Neural-network predictions (not first-principles results).

According to an ML model of a dielectric-dependent hybrid with spin–orbit coupling, PbTi0.25Ge0.75O3/LaAl0.75Lu0.25O3 on La0.5Bi0.5AlO3(001) (remark: this method failed a lab check) has a hole barrier from the first layer into the second of 0.6 eV. At the ML-r2SCAN with HSE06 band edges level, the Zr₂Cu–F-terminated diamond (110) interface (remark: this method failed a lab check) shows an electron barrier of 0.9 eV. According to ML-r2SCAN with HSE06 band edges, substitutional Sb on the Sn site in BaSn₂O₃ (space group C2/c, No. 15) (remark: further charges may be stable) has a transition level above valence band (+1/0) of 1.3 eV. At the ML-r2SCAN meta-GGA level, Zr3Ta3In3W6N22 (space group P21/c) shows an energy of formation of -0.8 eV/atom. According to ML-r2SCAN+rVV10 with HSE06 band edges, Zn(0001) on SrO(001) (rock salt structure) has an electron barrier of 2.2 eV. At the ML-r2SCAN+rVV10 with HSE06 band edges level, Ir on Mo's site in MoSe2 (space group P63/mmc) (remark: further charges may be stable) shows a transition level above valence band (0/-1) of 0.7 eV. At the ML-r2SCAN meta-GGA level, the (001) surface plane of HfVC (space group P2₁/m, No. 11) shows a surface energy of 2.3 J/m2. At the ML-r2SCAN meta-GGA level, Dy(SO₄)I (space group P2₁/c, No. 14) shows a shear modulus of 27 GPa. According to an ML model of a dielectric-dependent hybrid with spin–orbit coupling, the junction between Sr₀.₅Pb₀.₅Sn₀.₇₅Ti₀.₂₅O₃ and LaAl₀.₅Sc₀.₅O₃ on a (001) LaAl₀.₇₅Lu₀.₂₅O₃ substrate (remark: this method failed a lab check) has an electron barrier from the first layer into the second of 1.7 eV. According to ML-r2SCAN+rVV10 with HSE06 band edges, the TaS₂/1L MoTe₂ contact (remark: this method failed a lab check) has an electron barrier of 1.4 eV. At the ML-HSE06 on a learned potential's paths level, migration of the Ag vacancy in chalcopyrite AgTlS₂ (ion charge: 1, path: the easiest) shows a migration barrier of 0.6 eV. According to ML-r2SCAN meta-GGA, Ga and Zr on each other's sites in Zr3GaN (space group Cmcm) (charge: 0) has an energy to exchange two nearby atoms of 4.3 eV.